Calculated results with some random noise added

Q: What does approximate DFT-HSE06 give for a nearest-neighbor Zr_Y–Ca_Y pair in cubic Y₂O₃?
A: The binding energy Eb (isolated defects minus complex) for neutral defects is 5.23 eV.

Task: estimate the approximate DFT-HSE06 result for diffusion of O-site N via O vacancies in monoclinic ZrO₂ (P2₁/c, monoclinic) (1- charge state).
Answer: migration energy barrier along the [0 1 0] direction 3.07 eV

Q: What does approximate DFT-HSE06 give for a nearest-neighbor Oᵢ–Mg_Zn pair in InGaZnO₄ (P2/m, monoclinic) (an ordered alloy)?
A: The binding energy Eb (isolated defects minus complex) for Mg_Zn⁰ + Oᵢ⁰ → (Mg_Zn-Oᵢ)⁰ is -0.24 eV.

Q: What does approximate DFT-HSE06 give for a nearest-neighbor V_Cd–Cl_Te pair in zinc-blende CdTe?
A: The binding energy Eb (isolated defects minus complex) for Cl_Te⁺¹ + V_Cd⁰ → (Cl_Te-V_Cd)⁺¹ is 0.65 eV.

Task: estimate the approximate DFT-HSE06 result for a nearest-neighbor V_In–Zr_In pair in bixbyite In₂O₃ (Ia3̄, cubic).
Answer: binding energy Eb (isolated defects minus complex) for Zr_In⁺¹ + V_In⁻³ → (Zr_In-V_In)⁻² 1.82 eV

Q: What does approximate DFT-HSE06 give for Al on Si's site next to Al on Si's site in alpha-quartz SiO2 (P3221)?
A: The binding energy Eb (isolated defects minus complex) for neutral defects is -0.01 eV.

Q: What does approximate DFT-HSE06 give for Be on Ga's site next to Mg on Ga's site in β-Ga2O3 (C2/m)?
A: The binding energy Eb (isolated defects minus complex) for neutral defects is 1.07 eV.

Q: What does approximate DFT-HSE06 give for a nearest-neighbor P_Si–P_Si pair in 4H-SiC?
A: The binding energy Eb (isolated defects minus complex) for P_Si⁺¹ + P_Si⁺¹ + e⁻ → (P_Si-P_Si)⁺¹ is -0.13 eV.

Task: estimate the approximate DFT-HSE06 result for a nearest-neighbor Fᵢ–S_Si pair in c-Si.
Answer: binding energy Eb (isolated defects minus complex) for Fermi level at the conduction band minimum 1.61 eV

Task: estimate the approximate DFT-HSE06 result for a nearest-neighbor Hᵢ–V_O pair in hafnon (HfSiO₄) (remark: the atom fills the vacancy).
Answer: binding energy Eb (isolated defects minus complex) for V_O⁰ + Hᵢ⁺¹ → (V_O-Hᵢ)⁺¹ 1.75 eV

Q: What does approximate DFT-HSE06 give for Al on B's site next to Mg on B's site in h-BN (P63/mmc) (remark: Al_B–Mg_B(-1) is lower with its parts further apart)?
A: The binding energy Eb (isolated defects minus complex) for Fermi level in the middle of the gap is 0.78 eV.

Task: estimate the approximate DFT-HSE06 result for F on O's site next to N on O's site in HfO2 (Pca21).
Answer: binding energy Eb (isolated defects minus complex) for F_O⁻¹ + N_O⁻¹ → (F_O-N_O)⁻² -0.23 eV

Task: estimate the approximate DFT-HSE06 result for a nearest-neighbor V_Ga–S_N pair in alpha-GaN (remark: S_N–v_Ga can rearrange into a lower defect).
Answer: binding energy Eb (isolated defects minus complex) for S_N⁺¹ + V_Ga⁻³ → (S_N-V_Ga)⁻² 2.94 eV

Task: estimate the approximate DFT-r2SCAN result for Brᵢ migration in tetragonal SnO (P4/nmm, tetragonal) (1+ charge state).
Answer: migration barrier in the (0 0 1) plane 1.23 eV

Task: estimate the approximate DFT-r2SCAN result for Inᵢ migration in zinc-blende BAs (F4̄3m, cubic) (1+ charge state) (remark: In r2SCAN another form that isn't compact lies up to 0.4 eV below the one that the barrier counts from).
Answer: migration barrier at least along [1 0 0] 2.27 eV

Task: estimate the approximate DFT-HSE06 result for a nearest-neighbor In_Zn–Cu_Zn pair in wurtzite ZnO.
Answer: (+1/0) donor level above the valence band 2.17 eV